Machine-learning estimates, not calculations

According to ML-r2SCAN+rVV10, Pa-3 PtAs2 (100) covered by P6_3/mmc Dy (0001) (remark: this method failed a lab check: work of separation) has a work of interfacial separation of 3.28 J/m2.
According to ML-r2SCAN+rVV10, Fd-3m MgCu2 (111) covered by P6_422 TaSi2 (0001) has a work of interfacial separation of 4.22 J/m2.
At the ML-r2SCAN+rVV10 level, Im-3m Li(100) on Fddd TiSi2(001) shows a work of interfacial separation of 1.58 J/m2.
At the ML-r2SCAN+rVV10 level, Fm-3m LaMg3(100) on Fd-3m HfMo2(100) shows a work of interfacial separation of 3.47 J/m2.
At the ML-r2SCAN+rVV10 level, I4/mcm CuAl2 (110) covered by P6_3/mmc Pm (0001) shows a work of interfacial separation of 2.71 J/m2.
At the ML-r2SCAN+rVV10 level, Pd (111)/anti-CdI2-type Nb2C (0001) (remark: this method has passed no lab check, and failed one on pairs that react) shows a work of separation (WoS) of 5.4 J/m2.
According to ML-r2SCAN+rVV10, Pnma HfSi(110) on P4/mbm KAlF4(001) (remark: this method failed a lab check: work of separation) has a work of interfacial separation of 0.45 J/m2.
According to ML-r2SCAN+rVV10, Fd-3m YPt2(100) on I4/mcm Ba3TiS5(001) (remark: this method failed a lab check: work of separation) has a work of interfacial separation of 1.21 J/m2.
At the ML-r2SCAN+rVV10 level, Cmcm CrB (010) covered by P6/mmm YSi2 (10-11) shows a work of interfacial separation of 3.57 J/m2.
At the ML-r2SCAN+rVV10 level, F-43m LiZnP (110) covered by I-43d Y2C3 (110) (remark: this method failed a lab check: work of separation) shows a work of interfacial separation of 1.84 J/m2.
At the ML-r2SCAN+rVV10 level, Pm-3m MgPd (111) covered by Cmcm ZrTe5 (010) shows a work of interfacial separation of 1.19 J/m2.
According to ML-r2SCAN+rVV10, Fm-3m Pt(110) on Im-3m Cs(110) has a work of interfacial separation of 1.54 J/m2.